# Approximate values from a learned model for possibly hypothetical materials

* (101)-oriented Hf₃CoIr₂Bi₃ surface (space group No. 62): ML-r2SCAN vacuum work function 4.0 eV
* Ni(111) on KCl(001) (rock salt structure): ML-r²SCAN+rVV10 with HSE06 band edges Schottky barrier Φn 2.7 eV